Surrogate-model predictions for materials that may not exist (not first-principles results):

ML-r²SCAN run on ScCoPtIn (F-43m) finished: unscreened plasma energy of free electrons = 4.1 eV
ML-r²SCAN run on intermetallic ScHgV4 (F-43m, no. 216) finished: unscreened plasma energy of free electrons = 2.5 eV
ML-r²SCAN run on thulium iridium boride (TmIrB4) (Pbam, no. 55) finished: unscreened plasma energy of free electrons = 3.2 eV
ML-r²SCAN run on Zr2PdZn2 (P4/mbm) finished: unscreened plasma energy of free electrons = 3.1 eV
ML-r²SCAN run on intermetallic ScTa5Mo6 (Immm, no. 71) finished: unscreened plasma energy of free electrons = 6.4 eV
ML-r²SCAN run on intermetallic Ni3Hg (Pmma, no. 51) finished: unscreened plasma energy of free electrons = 4.7 eV
ML-r2SCAN+rVV10 run on GeSn2Bi (I4/mmm, no. 139) finished: unscreened plasma energy of free electrons = 8.5 eV
ML-r²SCAN run on LiGeRh4Zn2 (P4/mmm, no. 123) finished: unscreened plasma energy of free electrons = 6.2 eV
ML-r²SCAN run on barium zinc germanide (Ba2ZnGe2) (C2/m, no. 12) finished: unscreened plasma energy of free electrons = 1.3 eV
ML-r²SCAN run on lanthanum rhodium germanide (La2RhGe3) (Fmmm, no. 69) finished: unscreened plasma energy of free electrons = 1.9 eV
ML-r²SCAN run on Er4SiN3 (Pmmm, no. 47) finished: unscreened plasma energy of free electrons = 3.3 eV
ML-r²SCAN run on LuCu6O8Br (Fm-3m, no. 225) finished: unscreened plasma energy of free electrons = 1.5 eV
ML-r²SCAN run on intermetallic Mg2TiRh2 (Cmmm, no. 65) finished: unscreened plasma energy of free electrons = 3.8 eV
ML-r²SCAN run on intermetallic Y3Mg3Cu2Ru (P-62m, no. 189) finished: unscreened plasma energy of free electrons = 3.1 eV
ML-r²SCAN run on Ta4Ni2C (Fd-3m) finished: unscreened plasma energy of free electrons = 2.0 eV
ML-r²SCAN run on intermetallic Sr2Os4InAl3 (P-4m2, no. 115) finished: unscreened plasma energy of free electrons = 3.0 eV
ML-r²SCAN run on Y4In2ZrZn (R-3m) finished: unscreened plasma energy of free electrons = 2.3 eV
ML-r²SCAN run on intermetallic La2Ni3IrAl4 (P-4m2, no. 115) finished: unscreened plasma energy of free electrons = 3.8 eV
ML-r²SCAN run on barium tin oxide (Ba2SnO2) (C2/m, no. 12) finished: unscreened plasma energy of free electrons = 1.8 eV
ML-r²SCAN run on intermetallic Ti3V3Ga2 (P2/m, no. 10) finished: unscreened plasma energy of free electrons = 1.9 eV
ML-r2SCAN+rVV10 run on niobium monoselenide (NbSe) (Pmma, no. 51) finished: unscreened plasma energy of free electrons = 3.4 eV
ML-r²SCAN run on intermetallic Ca8LaPd6 (R-3, no. 148) finished: unscreened plasma energy of free electrons = 2.6 eV
ML-r²SCAN run on intermetallic MgCa2Co (Immm, no. 71) finished: unscreened plasma energy of free electrons = 2.9 eV
ML-r²SCAN run on intermetallic Ba3In3Sn8 (Immm, no. 71) finished: unscreened plasma energy of free electrons = 3.8 eV
ML-r²SCAN run on K2Ba2GaGe2 (Cmcm) finished: unscreened plasma energy of free electrons = 1.7 eV
ML-r²SCAN run on HfMgSi2Ir (P-43m) finished: unscreened plasma energy of free electrons = 4.0 eV
ML-r²SCAN run on ordered PbGe1.5Sn0.5 (Fmmm, no. 69) finished: unscreened plasma energy of free electrons = 5.3 eV
ML-r²SCAN run on rhodium gallium boride (Rh5GaB2) (Immm, no. 71) finished: unscreened plasma energy of free electrons = 4.2 eV
ML-r²SCAN run on lutetium indium oxide (Lu5In3O) (R-3m, no. 166) finished: unscreened plasma energy of free electrons = 2.2 eV
ML-r²SCAN run on intermetallic La2CuAu2 (C2/m, no. 12) finished: unscreened plasma energy of free electrons = 3.3 eV
ML-r²SCAN run on cerium manganese phosphide (CeMnP) (P42/mmc, no. 131) finished: unscreened plasma energy of free electrons = 1.6 eV
ML-r²SCAN run on Ta2VAu2 (I4/mmm) finished: unscreened plasma energy of free electrons = 4.1 eV